Crystal	Symmetry	Theory	Remark	Result
Hf₂Au on ZnO(101̄0)	-	ML-r2SCAN with HSE06 band edges	this method failed a lab check	φ_Bn -0.3 eV
Hf₃Zr₂Rh₃	Immm	ML-r²SCAN	-	modulus of rigidity (G) 53 GPa